* amorphous La37.7Y3.5Ca3.1O37.3N18.4: ML-r2SCAN with HSE06's shift (remark: a learned potential made the glass; this method failed a lab check) estimated Tauc band gap 2.80 eV
* amorphous Al51Si38Ir11 oxynitride with 18% N: ML-r2SCAN with HSE06's shift (remark: a learned potential made the glass; this method failed a lab check) estimated Tauc band gap 4.83 eV
* amorphous Ga40Ge4Te51Si5: ML-r2SCAN with HSE06's shift (remark: a learned potential made the glass; this method failed a lab check) estimated Tauc band gap 1.01 eV
* amorphous Ti16.3Zr14Si3O66.7: ML-r2SCAN with HSE06's shift (remark: a learned potential made the glass; this method failed a lab check) estimated Tauc band gap 4.25 eV